Estimated by a model fitted to DFT

Pnma Ir2Si(100) on Fd-3m Bi2Ir2O7(110) / surrogate r2SCAN+rVV10 / work of separation 2.66 J/m²
film of cubic GaP(110) on α-SrTa2O6(001) / surrogate r2SCAN+rVV10 / work of separation 0.56 J/m²
trigonal boria-type B2O3(01−11)/Os(0001) interface / surrogate r2SCAN+rVV10 (remark: this method failed a lab check: a work of adhesion's change between two substrates) / work of separation 0.53 J/m²
film of orthorhombic ZrPtGe(101) on orthorhombic Ag3Sn(100) / surrogate r2SCAN+rVV10 / work of separation 2.11 J/m²
film of tetragonal ZrO2(100) on orthorhombic Sr2SnS4(010) / surrogate r2SCAN+rVV10 / work of separation 0.93 J/m²
film of monoclinic ZrTe3(10-1) on cubic LiCl(100) / surrogate r2SCAN+rVV10 (remark: this method failed a lab check: work of separation) / work of separation 0.25 J/m²
film of hexagonal Hf(0001) on hexagonal Hf5Si3(10-10) / surrogate r2SCAN+rVV10 / work of separation 4.04 J/m²
film of orthorhombic Ru5Si3(010) on AlB2-type YSi2(10-11) / surrogate r2SCAN+rVV10 / work of separation 3.61 J/m²